1. Mg4TeS3 in Pmn21: ML-r2SCAN+rVV10 average lattice thermal conductivity κ_L at room temperature without isotope scattering (Boltzmann transport equation, r2SCAN) 9 W/m·K